* Na2BeSiSe4 (space group Pc): ML-DFT-r2SCAN average LO phonon energy 31 meV
* YAsO3 (space group P21/c): ML-r²SCAN+rVV10 and r²SCAN average LO phonon energy 60 meV
* BaZr4(AsO4)6 (space group R-3): ML-DFT-r2SCAN average LO phonon energy 56 meV
* BeCaSeS (space group Cmmm): ML-r²SCAN+rVV10 and r²SCAN average LO phonon energy 42 meV
* Ca8Sc3InAg4Se16 (space group I41/amd): ML-r²SCAN+rVV10 and r²SCAN average LO phonon energy 26 meV
* KMg2F5 (space group C2): ML-DFT-r2SCAN average LO phonon energy 44 meV
* AmAl2Si3Se4S4 (space group Cm): ML-r²SCAN+rVV10 and r²SCAN average LO phonon energy 30 meV
* Ca2BiAlO6 (space group I4/m): ML-DFT-r2SCAN average LO phonon energy 63 meV
* NaCaP2 (space group P-62m): ML-r²SCAN+rVV10 and r²SCAN average LO phonon energy 32 meV
* SrICl (space group P4/nmm): ML-DFT-r2SCAN average LO phonon energy 20 meV
* MgGeF4 (space group C2): ML-r²SCAN+rVV10 and r²SCAN average LO phonon energy 51 meV
* Bi3InSi6O18 (space group P3): ML-DFT-r2SCAN average LO phonon energy 58 meV
* CaB2C2 (space group Cmce): ML-DFT-r2SCAN average LO phonon energy 70 meV
* bismuth indate (space group R3c): ML-DFT-r2SCAN average LO phonon energy 54 meV
* Ra3SrSi8O8N8 (space group P1): ML-DFT-r2SCAN average LO phonon energy 45 meV
* Cs2ZrBi2 (space group Ibam): ML-r²SCAN+rVV10 and r²SCAN average LO phonon energy 12 meV
* C28H24Co2N6O12 (space group P-1): ML-DFT-r2SCAN average LO phonon energy 56 meV
* Na2U2SiO8F2 (space group I41/amd): ML-DFT-r2SCAN average LO phonon energy 52 meV
* Al2CdTe2Se2 (space group P2/c): ML-r²SCAN+rVV10 and r²SCAN average LO phonon energy 26 meV
* Si5O4Se6 (space group P42/m): ML-DFT-r2SCAN average LO phonon energy 61 meV
* Sr2SnSe3F2 (space group Pnma): ML-DFT-r2SCAN average LO phonon energy 28 meV
* CdInGaTe3Se (space group P1): ML-r²SCAN+rVV10 and r²SCAN average LO phonon energy 21 meV
* BaGaOP (space group Pca21): ML-DFT-r2SCAN average LO phonon energy 37 meV
* Li17Hf6Tl2F47 (space group C2/m): ML-DFT-r2SCAN average LO phonon energy 55 meV
* Bi4Sb4S9O3 (space group P21/c): ML-r²SCAN+rVV10 and r²SCAN average LO phonon energy 28 meV
* BaCa3Zr3Fe2O13 (space group Pnma): ML-DFT-r2SCAN average LO phonon energy 71 meV
* ordered Hg0.125Zn0.875Te (space group F-43m): ML-DFT-r2SCAN average LO phonon energy 21 meV
* strontium selenogallate (space group Cccm): ML-DFT-r2SCAN average LO phonon energy 25 meV
* K8Ca7MgRhCl27 (space group Pnma): ML-r²SCAN+rVV10 and r²SCAN average LO phonon energy 26 meV
* Ga3B2Br6Cl9 (space group I4/mcm): ML-r²SCAN+rVV10 and r²SCAN average LO phonon energy 29 meV
* Ra4O9 (space group R-3): ML-r²SCAN+rVV10 and r²SCAN average LO phonon energy 33 meV
* SrLaF5 (space group P4/mmm): ML-DFT-r2SCAN average LO phonon energy 47 meV